Estimated by a model fitted to DFT

InGaZnO4 (P2/m), first-neighbour pair formed by Ta on the Zn sublattice and one N atom in place of a host O atom, an ordered alloy / ML-estimated HSE06 / binding energy (positive if they attract) (Fermi level at the valence band's top) -2.8 eV
rutile GeO2 (P42/mnm), Be_Ge-N_i complex / surrogate HSE06 / binding energy (positive if they attract) (Be_Ge(-1) + N_i(+2) → Be_Ge–N_i(+1)) 3.45 eV
CdTe (F-43m), S migration by the vacancy mechanism, zinc-blende, on Te's site, paired with a vacancy of Te, charge 0 / ML-r2SCAN / energy barrier for diffusion (excluding formation) 1.59 eV
silicon, extra Cr atom between lattice sites and the H interstitial on neighbouring sites / ML-HSE06 (remark: shallow levels aren't counted) / (+1/0) level measured from the valence band maximum 0.24 eV
hexagonal GaN, Fe at a Ga site paired with a Cu interstitial / ML-predicted HSE06 (remark: shallow levels aren't counted) / ε(+2/+1) referenced to the valence band edge 0.73 eV
B4 ZnO, substitutional Te on the O site paired with P substituting for Zn at nearest-neighbour distance / estimated HSE06 / binding energy for all-neutral constituents 0.66 eV
CaF2, K atom at an interstitial site with charge +1, fluorite-type / estimated r2SCAN / migration barrier 2.04 eV
3C-SiC, substitutional Be on the Si site as a nearest neighbour of the B_Si substitutional defect / surrogate HSE06 / pair binding energy at total charge -1 0.54 eV
periclase (MgO), Sn_Mg-Zn_Mg pair / ML-predicted HSE06 / binding energy for E_F pinned at mid-gap 0.17 eV
monoclinic HfO2, interstitial O paired with the As_O substitutional defect at nearest-neighbour distance / ML-HSE06 / binding energy with the Fermi level at mid-gap 2.05 eV
monoclinic ZrO2, substitutional Al on the Zr site next to the P-on-Zr substitution / ML-predicted HSE06 / binding energy with the Fermi level at mid-gap 0.75 eV
α-Al2O3, Sr_Al-V_O complex / ML-HSE06 (remark: shallow levels aren't counted) / energy of the 0/-1 transition above the valence band top 5.1 eV
hexagonal La2O3, complex of Si replacing a La atom and Sn at a La site / estimated HSE06 / binding energy (positive if they attract) (Si_La(+1) + Sn_La(+1) → Si_La–Sn_La(+2)) 0.32 eV
wurtzite AlN, Ti atom occupying an Al site next to interstitial Fe / ML-predicted HSE06 (remark: shallow levels aren't counted) / +1/0 ionization level above the VBM 3.47 eV
α-quartz SiO2, Mg_Si-Se_O complex / surrogate HSE06 / binding energy at E_F = the conduction band's bottom 0.56 eV
cubic BAs (F-43m), La on B's site next to P on B's site / surrogate HSE06 (remark: shallow levels aren't counted) / +1/0 level relative to the VBM 1.26 eV